Predictions of a model fitted to DFT for possibly hypothetical materials (not simulated directly)

When Sr10LaBi9O30 in P-1, triclinic is calculated with ML-r2SCAN, the electron density of states mass is 0.8 m_e.

When BaGdAgS3 in Cmcm, orthorhombic is calculated with ML-HSE06, the estimated least direct gap with spin-orbit coupling is 2.8 eV.